Estimates, from a fitted model

For each compound: ML-estimated lattice constant a [ångströms]; ML-estimated Debye θ [kelvin]; ML-estimated Vickers hardness H_V [HV]; ML-estimated elastic modulus [GPa]
cubic Cu4 Pb1 Yb1 (F4̄3m) is 7.7 230 340 100
rhombohedral Cu1 Sb1 Se1 Si1 (R3m) is 4.30 260 402 75
tetragonal Al2 Ho1 S4 (P4/nnc) is 9.6 340 368 77
GdFe2SiGe (I4/mmm) is 3.94 380 616 170
Cs2.6K0.4Mo2BrO7 (P63/mmc) is 7.4 190 163 27
hexagonal Cd1 Ni1 Sm1 (P6̄2m) is 7.5 230 380 78
tetragonal Al2 Ba2 F2 O6 Sn1 (I4₁/amd) is 7.7 390 573 110
YbAl9.18Ni3B0.05 (R32) is 8.1 510 756 180